Estimates, from a fitted model

Columns: ML-estimated formation enthalpy per atom [eV/at.]; ML-estimated room-temperature thermal conductivity [W/m·K]; ML-estimated mean atomic volume [Å³/atom]; ML-estimated shear modulus [GPa]
P42/mmc Cu0.9Pt0.1O -0.77 4.73 10.68 37.9
Pnma TeH6 0.27 2.40 14.47 3.64
P-1 Cr3H5O10 -1.38 2.42 11.12 14.1
V2P (vanadium phosphide) -0.80 19.5 12.81 109
Na3Ag2B3Pt2F22 -2.31 0.87 13.16 11.3
TmOF -4.23 5.4 12.67 74
CaSb (calcium antimonide) -1.03 2.09 31.5 23.3
OsSiO4 -1.99 12.9 10.31 100
Mo3Br8 (molybdenum bromide) -0.77 1.56 28.5 7.7
Cd2Sb2Te5 -0.25 0.64 31.2 16.3
Fe2O (iron oxide) -0.80 10.8 11.04 43.5
CsSi6S8Br3 -0.93 1.45 27.1 7.6
TaTeSe -0.66 5.3 24.1 24.5
Li0.78Co0.7Ni0.3O2 -1.56 4.36 8.76 64
intermetallic EuIn3 (Pm-3m) -0.49 26.3 26.0 25.0
SbAs3O9 -1.39 3.82 13.84 30.5